To the reader: each result here is what a machine-learned model estimates the named functional would give, not a calculation or measurement. Some random noise has been added.

With the surrogate HSE06 functional, the binding energy (positive if they attract) (between neutral defects) for the complex formed by a substitutional S impurity at the Se site and a substitutional As impurity at the Se site (SSe–AsSe) in cubic ZnSe works out to 0.20 eV.
We consider an Ag dopant on a Ga site next to an Y dopant on a Ga site (Ag(Ga)–Y(Ga)) in zinc-blende gallium antimonide, for which the surrogate HSE06 binding energy (positive if they attract) (between neutral defects) is 0.9 eV.
We report the surrogate HSE06 binding energy (positive if they attract) (between neutral defects) for a defect pair of In-site La and the vanadium interstitial in IGZO (#10, modeled as an ordered alloy) as 0.84 eV.
For reference, the surrogate HSE06 binding energy for neutral pair from neutral constituents (positive if bound) for a sulfur interstitial paired with a nitrogen dopant on an oxygen site in bromellite (beryllia) is 3.0 eV.
We report the surrogate HSE06 binding energy of the complex (neutral defects, positive if bound) for a defect pair of a Na-for-Zr substitution and a Re-for-Zr substitution (Na_Zr–Re_Zr) in zircon-type ZrSiO4 as about 3.9 eV.
The binding energy (drop in energy from two distant neutral defects to one neutral pair) that surrogate HSE06 assigns to WSe₂ monolayer containing a single chlorine atom replacing Se and substitutional carbon on the W site as nearest neighbours is about 2.37 eV.
The binding energy of the complex (neutral pair from neutral constituents, > 0 is attractive) obtained with surrogate HSE06 for a W-on-Si substitution adjacent to a Li-on-Si substitution in zircon (ZrSiO4) is about 3.6 eV.
Our surrogate HSE06 estimate of the pairing energy (neutral pair from neutral constituents, positive if bound) for C on Ge's site next to interstitial Nb in rutile GeO2 (P42/mnm) is 4.06 eV.
We report the surrogate HSE06 binding energy Eb (energy cost of separating the pair) for neutral defects for substitutional Br on the O site paired with substitutional P on the Sn site in tetragonal stannous oxide as about 1.0 eV.
With the surrogate HSE06 functional, the binding energy (positive if they attract) (between neutral defects) for Mg on Zn's site next to interstitial Ti in wurtzite ZnO (P63mc) works out to 0.5 eV.
